Estimated by a model fitted to DFT

We ran ML-HSE06 on the first-neighbour pair formed by substitutional Be on the C site and an interstitial Li atom in C (Fd-3m) and found that its binding energy for E_F pinned at mid-gap is 3.87 eV.

When a defect pair of a Cu atom occupying a Zr lattice site and the vanadium interstitial in baddeleyite (zirconium(IV) oxide) is calculated with ML-HSE06, the binding energy (positive if bound) for Fermi level at the host's own trapped hole's level is 0.71 eV.

We ran ML-estimated r2SCAN on the interstitial B atom carrying total charge +3 in rutile GeO2 and found that its energy barrier for diffusion (excluding formation) is 0.97 eV.

We ran estimated HSE06 on I on the O sublattice immediately neighbouring substitutional Fe on the Hf site in monoclinic HfO2 (remark: shallow levels aren't counted) and found that its 0/-1 level relative to the VBM is 2.99 eV.